Re(0001) bonded to ThO₂(110); ML-r²SCAN+rVV10 (remark: this method failed a lab check); work of interfacial separation per unit area 1.23 J/m^2
W(110) bonded to NbB(010); ML-r²SCAN+rVV10 (remark: this method failed a lab check); work of interfacial separation per unit area 5.14 J/m^2
CoAl(110) bonded to B-terminated ScB₂(112̄1); ML-r²SCAN+rVV10 (remark: this method failed a lab check); work of interfacial separation per unit area 4.04 J/m^2
Pb(001) bonded to TaC(110); ML-r²SCAN+rVV10 (remark: this method failed a lab check); work of interfacial separation per unit area 2.02 J/m^2
Nb(110) bonded to Sc₂O₃(110); ML-r²SCAN+rVV10 (remark: this method failed a lab check); work of interfacial separation per unit area 1.69 J/m^2
TiAl(101) on Li2O(110) (antifluorite structure); ML-r²SCAN+rVV10 (remark: this method failed a lab check); work of interfacial separation per unit area 1.43 J/m^2
Tl(0001) on Ta2O5(111) (B-type pentoxide structure); ML-r²SCAN+rVV10 (remark: this method failed a lab check); work of interfacial separation per unit area 0.45 J/m^2
Ga(010) bonded to Nb₂C(011̄1); ML-r²SCAN+rVV10 (remark: this method failed a lab check); work of interfacial separation per unit area 2.76 J/m^2